## tetragonal CsNa5Te3 in P4_2/mnm, no. 136, hydrogen in an interstitial position (H_{i})
ML-HSE06 results
remark: further charges may be stable
transition level above valence band (+1/0): 1.31 eV

## (301) tetragonal Hf2GaN3 surface in I4/mmm, no. 139
ML-r²SCAN results
adsorption energy of H by r2SCAN: -0.57 eV

## Ce5Ta2Si3Ni20 in Cmmm
ML-r²SCAN results
estimated band gap: 0.00 eV

## film of TiSi2(010) (Cmcm) on TiSb2(101) (I4/mcm)
ML-r²SCAN+rVV10 results
remark: this method failed a lab check
work of separation: 2.19 J/m²

## Sr3CdGeTe5Se in C2/c, (100) surface
ML-r²SCAN+rVV10 results
surface energy: 0.43 J/m²

## crystalline Au3AgC4 gate electrode on a-HfO2
ML-r²SCAN results
remark: a learned potential made the glass; this method failed a lab check
effective work function: 4.40 eV

## β-Al1.5In0.25Ga0.25O3/β-Ga0.75Al1.25O3 heterojunction, coherently strained to (−201)-oriented β-Al1.5Ga0.5O3
an ML model of a dielectric-dependent hybrid + SOC results
remark: this method failed a lab check
electron barrier from the first layer into the second: 0.14 eV

## cubic K3TaTe4 in I-43m, no. 217
ML-r²SCAN+rVV10 results
hole mass: 0.77 m_e

## (113) tetragonal Li2Ca2Hg2Bi3 surface in P-4m2, no. 115
ML-r²SCAN+rVV10 results
surface energy: 0.61 J/m²

## CaLa2Pd2 in R-3
ML-r²SCAN results
plasma frequency: 2.11 eV

## Dy2TeO6 in P42/mnm
ML-r²SCAN results
energy of formation: -2.76 eV per atom

## crystalline Zr3Hf gate electrode on a-Al2O3, with 7 interfacial O atoms per nm²
ML-r²SCAN results
remark: a learned potential made the glass
unrelaxed work of separation: 2.36 J/m²

## (14-50) rhombohedral Bi surface in R-3, no. 148
ML-r²SCAN+D4 results
work function: 4.06 eV

## single-layer antimonene/Ta(111) interface
ML-r²SCAN+rVV10 results
unrelaxed work of separation: 5.26 J/m²

## hexagonal Sc5ZnIn3 in P6_3/mcm, no. 193
ML-r²SCAN results
energy of formation: -0.49 eV per atom

## amorphous Lu0.6Hf0.4O1.7 on GaAs
ML-r²SCAN with hybrid band edges results
remark: a learned potential made the glass; this method failed a lab check
electron barrier: 2.07 eV